Within ML-r2SCAN with HSE06 band edges, AlGaN<sub>2</sub>(0001) with a ZrRh<sub>3</sub> overlayer (remark: this method failed a lab check) is found to have an electron barrier of 2.15 eV.